Estimated by a model fitted to DFT

Q: What does ML-estimated r2SCAN+rVV10 give for P4/mmm TaRu(110) on P42/mnm IrO2(101)?
A: The interface separation energy is 5.14 J m-2.

Q: What does ML-estimated r2SCAN+rVV10 give for ThRh<sub>3</sub>(111) (Pm-3m) on MoO<sub>2</sub>(101) (P4<sub>2</sub>/mnm)?
A: The interface separation energy is 2.79 J m-2.

Task: estimate the ML-estimated r2SCAN+rVV10 result for PtSn(10-10) (P6<sub>3</sub>/mmc) on Ho<sub>2</sub>O<sub>2</sub>Se(0001) (P-3m1) (remark: this method failed a lab check: work of separation).
Answer: interface separation energy 0.61 J m-2

Task: estimate the ML-estimated r2SCAN+rVV10 result for LiF(100) (Fm-3m) on BiCuS<sub>2</sub>(001) (Pnma).
Answer: interface separation energy 0.21 J m-2

Q: What does ML-estimated r2SCAN+rVV10 give for Fm-3m Ag(111) on P4/nmm BaHfN2(001) (remark: this method failed a lab check: work of separation)?
A: The interface separation energy is 0.85 J m-2.

Task: estimate the ML-estimated r2SCAN+rVV10 result for Ru(0001) on top of Nb<sub>2</sub>C(01−12) (anti-CdI2 type) (remark: this method has passed no lab check, and failed one on pairs that react).
Answer: work of interfacial separation per unit area 4.32 J m-2

Task: estimate the ML-estimated r2SCAN+rVV10 result for Ti(0001) (P6<sub>3</sub>/mmc) on Sr<sub>2</sub>Ge(100) (Pnma) (remark: this method failed a lab check: work of separation).
Answer: interface separation energy 1.54 J m-2

Q: What does ML-estimated r2SCAN+rVV10 give for NbRu(110) (P4/mmm) on BeO(11-20) (P6<sub>3</sub>mc) (remark: this method failed a lab check: work of separation)?
A: The interface separation energy is 1.4 J m-2.

Task: estimate the ML-estimated r2SCAN+rVV10 result for SrO(100) (Fm-3m) on YScO<sub>3</sub>(110) (Pnma).
Answer: interface separation energy 0.83 J m-2

Q: What does ML-estimated r2SCAN+rVV10 give for NiAs(10-10) (P6<sub>3</sub>/mmc) on CoAl(100) (Pm-3m)?
A: The interface separation energy is 3.7 J m-2.

Task: estimate the ML-estimated r2SCAN+rVV10 result for ZnO(10-10) (P6<sub>3</sub>mc) on MgSiN<sub>2</sub>(010) (Pna2<sub>1</sub>).
Answer: interface separation energy 1.67 J m-2

Task: estimate the ML-estimated r2SCAN+rVV10 result for Ca(111) on WO2(100) (tugarinovite structure) (remark: this method has passed no lab check, and failed one on pairs that react).
Answer: work of interfacial separation per unit area 2.12 J m-2

Task: estimate the ML-estimated r2SCAN+rVV10 result for SrMg(110) (Pm-3m) on PrOBr(001) (P4/nmm) (remark: this method failed a lab check: work of separation).
Answer: interface separation energy 0.33 J m-2

Task: estimate the ML-estimated r2SCAN+rVV10 result for NdMg<sub>2</sub>(100) (Fd-3m) on PtSn(10-11) (P6<sub>3</sub>/mmc).
Answer: interface separation energy 3.09 J m-2

Task: estimate the ML-estimated r2SCAN+rVV10 result for NbP(001) (I4<sub>1</sub>md) on Re(0001) (P6<sub>3</sub>/mmc).
Answer: interface separation energy 4.94 J m-2

Q: What does ML-estimated r2SCAN+rVV10 give for Re(0001) on top of BaF<sub>2</sub>(111) (fluorite type) (remark: this method failed a lab check: a work of adhesion's change between two substrates)?
A: The work of interfacial separation per unit area is 0.67 J m-2.